Surrogate-model predictions

Crystal  Space group  System  Functional  Migration barrier [eV]
tetragonal ZrO2  P42/nmc  diffusion of interstitial Cu, charge state 0  ML-hybrid DFT (HSE06)  1.44